Rough figures, taken from calculations and perturbed at random

| Formula | Space group | System | Method | Remark | Result |
|---|---|---|---|---|---|
| diamond (C) | - | O_C–V_C complex | approximate HSE | - | transition level above valence band (+1/0) 1.89 eV |
| A-type La₂O₃ | - | Y_La–V_La complex | approximate HSE | the host may rearrange around Y_La–v_La(-1) | transition level above valence band (-1/-3) 1.75 eV |
| cuprite (Cu₂O) | - | N_O–Na_Cu complex | approximate HSE | - | transition level above valence band (0/-1) 0.88 eV |
| beta-Ga₂O₃ | C2/m, #12 | V_Ga–Hᵢ complex | approximate HSE | v_Ga–H_i can rearrange into a lower defect | transition level above valence band (-1/-2) 1.82 eV |
| α-Al₂O₃ | R3̄c, #167 | Ge_Al–Hᵢ complex | approximate HSE | - | transition level above valence band (-1/-2) 6.06 eV |
| hafnium oxide (HfO₂) | Pca2₁, #29 | F_O–La_Hf complex | approximate HSE | - | transition level above valence band (0/-2) 6 eV |
| hafnium zirconium oxide (HfZrO₄) | Pc, #7 | Al_Hf–V_O complex, an ordered alloy | approximate HSE | - | transition level above valence band (0/-1) 4.79 eV |
| wurtzite BeO | P6₃mc, #186 | V_O defect | approximate HSE | - | transition level above valence band (+1/0) 4.11 eV |